These calculated values have been blurred a little, so none is exact.

For the valence band offset (ScVO4 relative to LaInO3) for I41/amd ScVO4(110) on Pnma LaInO3(110), the approximate r2SCAN+rVV10 with HSE06 band edges value is -1.96 eV.
The approximate r2SCAN+rVV10 with HSE06 band edges functional places the valence band offset (InNbO4 relative to PbS) for P2/c InNbO4(110) on Fm-3m PbS(110) at about -2.93 eV.
[approximate r2SCAN+rVV10 with HSE06 band edges] The valence band offset (BN relative to InSb) for F-43m BN(110) on F-43m InSb(110) is about -2.27 eV.
For the valence band offset (KNdTe2 relative to CdSe) for R-3m KNdTe2(10-11) on P63mc CdSe(10-10) (remark: 4f levels left out), the approximate r2SCAN+rVV10 with HSE06 band edges value is -0.17 eV.
If you need the valence band offset (Ta2O5 relative to Ca2Si) for C2/c Ta2O5(100) on Pnma Ca2Si(001), approximate r2SCAN+rVV10 with HSE06 band edges gives -4.3 eV.
Here the valence band offset (YNbO4 relative to BN) for hexagonal BN(0001) with a monoclinic YNbO4(010) overlayer is given by approximate r2SCAN+rVV10 with HSE06 band edges as about -1.92 eV.
